{"compound": "CaSeOTe", "space_group": "P2₁2₁2₁", "method": "ML-r²SCAN", "mh* [m_0]": 0.84}
{"compound": "La₂Se₃O₁₂", "space_group": "R3̄c", "method": "ML-r²SCAN", "mh* [m_0]": 12.5}
{"compound": "VAlTiO₆", "space_group": "P1̄", "method": "ML-r2SCAN+U", "mh* [m_0]": 3.3}
{"compound": "Ge₁₀H₁₄N₂O₄Se", "space_group": "P2₁", "method": "ML-r2SCAN+rVV10", "mh* [m_0]": 2.43}
{"compound": "UAgNaCl₆", "space_group": "P3̄1c", "method": "ML-r2SCAN+U", "mh* [m_0]": 9.5}
{"compound": "Ga₉VLi₁₀Te₆S₁₄", "space_group": "P1̄", "method": "ML-r²SCAN", "mh* [m_0]": 8.0}
{"compound": "ZnPbO₃", "space_group": "P2/m", "method": "ML-r²SCAN", "mh* [m_0]": 2.39}
{"compound": "AgScS2", "space_group": "Pnma", "method": "ML-r²SCAN", "mh* [m_0]": 0.81}
{"compound": "Pb₃Ba₄O₁₀", "space_group": "P312", "method": "an ML model of a calculation of effective masses (r2SCAN on HSE06's structure, without spin-orbit coupling)", "⟨mh*⟩ [m_0]": 2.55}
{"compound": "CoH₃₆C₄S₅N₈O₁₈", "space_group": "P2₁/c", "method": "ML-r2SCAN+rVV10", "mh* [m_0]": 25.9}
{"compound": "PdSn₂Ag₃K₃S₉", "space_group": "P1̄", "method": "ML-r²SCAN", "mh* [m_0]": 1.65}
{"compound": "K₂Sb₄S₇", "space_group": "C2", "method": "ML-r2SCAN+rVV10", "mh* [m_0]": 1.31}
{"compound": "Bi₂GdSrCs₂", "space_group": "P4̄m2", "method": "ML-r2SCAN+rVV10", "mh* [m_0]": 8.9}
{"compound": "C2H7RuO8As", "space_group": "P21/c", "method": "ML-r2SCAN+U+rVV10", "mh* [m_0]": 13.4}
{"compound": "ordered FrBr₀.₂₅Cl₀.₇₅", "space_group": "Pm3̄m", "method": "ML-r2SCAN+rVV10", "mh* [m_0]": 2.28}
{"compound": "AuCs₂Cl", "space_group": "Cmcm", "method": "ML-r2SCAN+rVV10", "mh* [m_0]": 0.57}
{"compound": "LaPO4", "space_group": "P21/c", "method": "ML-r²SCAN", "mh* [m_0]": 4.3}
{"compound": "AgYCaSeS₂", "space_group": "P1", "method": "ML-r²SCAN", "mh* [m_0]": 0.78}
{"compound": "CeTlNaCl₆", "space_group": "P3̄1c", "method": "ML-r2SCAN+rVV10", "mh* [m_0]": 1.56}
{"compound": "C₂₀H₁₆Cr₂O", "space_group": "P1̄", "method": "ML-r2SCAN+rVV10", "mh* [m_0]": 30.1}
{"compound": "MgCaGeO₄ olivine", "method": "ML-r²SCAN", "mh* [m_0]": 3.8}
{"compound": "BaSr3Si4Cl24", "space_group": "R-3", "method": "ML-r²SCAN", "mh* [m_0]": 9.7}
{"compound": "Fr6Be8O11", "space_group": "P-1", "method": "ML-r²SCAN", "mh* [m_0]": 9.6}
{"compound": "MoSi₆₂N", "space_group": "R3m", "method": "ML-r²SCAN", "mh* [m_0]": 0.88}